Rough figures, taken from calculations and perturbed at random.

Using approximate r2SCAN+rVV10 with HSE06 band edges, we find that the VBO (HfNI − In2Se3-oct) for the 2D heterostructure In2Se3-oct/hafnium nitride iodide (remark: unreliable, as it has next to no gap; this method failed a lab check: barrier for holes) is about 0.7 eV.
Method: approximate r2SCAN; property: dopant energy difference (Si0.75Ge0.25 interior minus Si interior); structure: aluminum occupying Ge or Si lattice sites at the interface of Si0.75Ge0.25 on (001)-oriented silicon (1.69×10¹⁴ per cm²) (remark: the alloy is an ordered stand-in); value: about -0.14 eV.
For monolayer BiOCl on Ta(100), the unrelaxed work of separation W_sep expected from approximate r2SCAN+rVV10 is 0.57 J m-2.
Applied to the Sn dopant occupying Si site 1 in layer 4 of an amorphous Ti0.50(Si,Ge)0.50 contact to Si0.5Ge0.5 (2 Ge and 2 Si nearest neighbors, sample 13), approximate r2SCAN (Ansatz, on VASP's structure) gives the ΔΦ_Bn as -0.18 eV.
Going by approximate HSE06, the binding energy E_b (neutral pair from neutral constituents, > 0 is attractive) for a pair made of Ga at the Al position and Hf at the Al position (Ga_Al–Hf_Al) in AlN should be about -0.49 eV.
Approximate HSE06 predicts the binding energy E_b (neutral pair from neutral constituents, > 0 is attractive) for a pair made of F at the O position and Zn at the In position (F_O–Zn_In) in bixbyite In2O3 to be about 2.98 eV.
The ΔΦ_Bn obtained with approximate r2SCAN (VASP, relaxed) for a substitutional Ga dopant on the Si site with 6 Ti and 2 Si neighbours (site 8) in an amorphous Ti0.50(Si,Ge)0.50 contact layer on Si0.5Ge0.5 (sample 4) is 0.13 eV.
Within approximate r2SCAN, the single-vacancy formation energy for Va_Mo-mediated Cr_Mo diffusion in Mo comes to 3.3 eV.
Applied to Ni2Ge on ZnS(001) (remark: this method failed a lab check: a barrier's change between two contacts on one III–V crystal; this method failed a lab check: a barrier's change between two nitrides or other such compounds on Si or Ge), approximate r2SCAN with HSE06 band edges gives the Φ_Bn as about 1.34 eV.
Within the approximate HSE06 + spin-orbit coupling approximation, the ΔΦ_Bn for Se for Si in plane 3 (site 4, with 4 Si as neighbours) at a contact of amorphous Ti0.50Si0.50 on Si, sample 14 takes the value -0.37 eV.
With exchange and correlation described by approximate HSE06, the migration barrier in all three dimensions for interstitial Hf diffusion in Ge (q=+2, unpaired electrons: 2) is 1.66 eV.
The entry for a pair made of Ge at the In position and Si at the In position (Ge_In–Si_In) in bixbyite In2O3 records the approximate r2SCAN binding energy E_b (Ge_In^{+1} + Si_In^{+1} -> (Ge_In–Si_In)^{+2}, > 0 is attractive) as -0.12 eV.
